Surrogate-model predictions

zinc-blende AlAs, cobalt interstitial paired with interstitial hydrogen by ML-estimated HSE06 (remark: shallow levels aren't counted) -> thermodynamic +2/0 level above the valence band 0.5 eV
α-quartz SiO2, Ag substituting for Si next to B on the Si site by ML-HSE06 -> binding energy for E_F pinned at the conduction band's bottom -1.73 eV
diamond (C), Li interstitial and one Ge atom in place of a host C atom on neighbouring sites by estimated HSE06 -> binding energy (attraction positive) for Ge_C(0) + Li_i(-1) → Ge_C–Li_i(-1) 1.48 eV
Cu2O [Pn-3m], complex of Sn in place of one Cu atom and a Ti_Cu substitution by surrogate HSE06 (remark: shallow levels aren't counted) -> transition level for +1/0 relative to the VBM 1.24 eV
wurtzite AlN [P63mc], complex of selenium on the nitrogen site and a vacant aluminum site by ML-estimated HSE06 -> complex binding energy, Se_N(+1) + v_Al(-2) → Se_N–v_Al(-1) 3.27 eV
β-Si3N4, complex of Be substituting for Si and a single Al atom replacing Si at nearest-neighbour separation by ML-estimated HSE06 -> neutral binding energy 0.6 eV
β-Ga2O3, interstitial N beside Ge in place of one Ga atom by surrogate HSE06 -> neutral binding energy 1.91 eV
germanium, Ni_Ge-Mn_i pair by ML-estimated HSE06 -> complex binding energy, Ni_Ge(-2) + Mn_i(+2) → Ni_Ge–Mn_i(0) 1.58 eV
SiC, vacancy-mediated Nb_C (V_C partner) [-2], 4H by ML-predicted r2SCAN -> migration barrier 4.19 eV
monoclinic HfO2 [P21/c], nearest-neighbor pair of an extra, interstitial iron atom and a fluorine atom occupying an oxygen site by ML-estimated HSE06 -> complex binding energy, F_O(-1) + Fe_i(-2) → F_O–Fe_i(-3) 0.85 eV
HfZrO4 [Pc], Sc_Hf substitutional defect adjacent to B substituting for Zr, an ordered alloy by ML-estimated HSE06 (remark: shallow levels aren't counted) -> energy of the -2/-3 transition above the valence band top 5.44 eV
zinc-blende SiGe, Sb atom occupying a Ge site paired with a Cu atom at an interstitial site, an ordered alloy by ML-HSE06 -> binding energy for Sb_Ge(+1) + Cu_i(+1) → Sb_Ge–Cu_i(+2) -0.26 eV
rutile SnO2 [P42/mnm], first-neighbour pair formed by a single S atom replacing O and the S-on-O substitution by ML-HSE06 -> pair binding energy for a Fermi level at mid-gap 1.07 eV
tetragonal SrTiO3, nearest-neighbor pair of germanium at a titanium site and substitutional aluminum on the strontium sublattice by ML-HSE06 -> binding energy evaluated at mid-gap -0.06 eV
YF3 [Pnma], Te interstitial [0], orthorhombic by ML-estimated HSE06 -> long-range migration barrier 0.66 eV
θ-Al2O3, single As atom replacing O immediately neighbouring Hf on the Al sublattice by ML-predicted HSE06 -> binding energy for E_F pinned at mid-gap 1 eV